Rough figures, taken from calculations and perturbed at random

Q: What does approximate HSE06 give for the nearest-neighbour pair of Ga substituting for Al and the Mg_Al substitutional defect in wurtzite AlN?
A: The binding energy associated with Ga_Al(0) + Mg_Al(0) → Ga_Al–Mg_Al(0) is -0.02 eV.

Task: estimate the approximate HSE06 result for a complex of Ga replacing a Ge atom and N substituting for O in argutite (GeO2).
Answer: binding energy of the complex formed via Ga_Ge(-1) + N_O(0) → Ga_Ge–N_O(-1) -0.61 eV

Q: What does approximate HSE06 give for a nearest-neighbor pair of substitutional phosphorus on the selenium sublattice and substitutional phosphorus on the selenium sublattice in 2H-WSe2 (P63/mmc) (remark: P_Se–P_Se(-2) has its parts in two layers)?
A: The binding energy (positive if they attract) (Fermi level at the conduction band's bottom) is 0.12 eV.

Q: What does approximate HSE06 give for Sn at a Ga site beside an Al atom occupying a Ga site in InGaZnO4 (P2/m) (an ordered alloy)?
A: The fixed-charge binding energy (q = +1) is 0.14 eV.

Q: What does approximate HSE06 give for a nearest-neighbor pair of Zn at a Ga site and Li on the Ga site in wurtzite GaN?
A: The binding energy of the complex formed via Li_Ga(0) + Zn_Ga(-1) → Li_Ga–Zn_Ga(-1) is 0.49 eV.

Task: estimate the approximate HSE06 result for C on O's site next to Zr on Al's site in α-Al2O3 (R-3c) (remark: C_O–Zr_Al(-2) is lower with its parts further apart; C_O–Zr_Al(-2) has rearranged away from the named sites; the host may rearrange around C_O–Zr_Al(-2)).
Answer: position of the -1/-2 level above the VBM 6.93 eV

Q: What does approximate HSE06 give for Hf at a site normally held by Si immediately neighbouring a single K interstitial in α-quartz SiO2?
A: The stabilization energy of the pair in Hf_Si(0) + K_i(+1) → Hf_Si–K_i(+1) is 0.18 eV.

Q: What does approximate HSE06 give for Al on the Sc sublattice next to a single F atom replacing O in bixbyite Sc2O3?
A: The complex binding energy, Al_Sc(0) + F_O(+1) → Al_Sc–F_O(+1) is -0.05 eV.

Task: estimate the approximate HSE06 result for the first-neighbour pair formed by the Mg_Ga substitutional defect and the Sn_Ga substitutional defect in zinc-blende GaAs.
Answer: stabilization energy of the pair in Mg_Ga(-1) + Sn_Ga(+1) → Mg_Ga–Sn_Ga(0) 0.13 eV

Task: estimate the approximate HSE06 result for the 1NN complex of H at an interstitial site with a single H interstitial in zinc-blende GaSb (F-43m) (remark: the host may rearrange around H_i(-1)).
Answer: binding energy for E_F pinned at the conduction band's bottom 1.43 eV

Task: estimate the approximate HSE06 result for Hf migration by the vacancy mechanism in GaP (F-43m) (zinc-blende, on Ga's site, paired with a vacancy of Ga, charge -2).
Answer: long-range migration barrier (in all three dimensions) 2.51 eV

Task: estimate the approximate HSE06 result for O occupying one P site and one Se atom in place of a host P atom side by side in zinc-blende InP.
Answer: pair binding energy for a Fermi level at mid-gap -0.37 eV

Q: What does approximate HSE06 give for the Y_Zr-V_O complex in zircon, ZrSiO4?
A: The defect-pair binding energy for Y_Zr(-1) + v_O(0) → Y_Zr–v_O(-1) is 0.22 eV.

Task: estimate the approximate HSE06 result for the 1NN complex of a single C interstitial with a single F interstitial in 4H-SiC (remark: the host may rearrange around C_i–F_i(+1)).
Answer: defect-pair binding energy for C_i(+2) + F_i(-1) → C_i–F_i(+1) 2.22 eV

Q: What does approximate HSE06 give for the +3 state of interstitial Cr in fluorite CaF2 (unpaired electrons: 3)?
A: The migration energy (in all three dimensions) is 2.02 eV.

Q: What does approximate HSE06 give for the Mg_In-V_In complex in bixbyite In2O3 (Ia-3) (remark: the host may rearrange around Mg_In–v_In(+1); the host may rearrange around v_In(+1))?
A: The binding energy (positive if they attract) (Mg_In(0) + v_In(+1) → Mg_In–v_In(+1)) is 0.79 eV.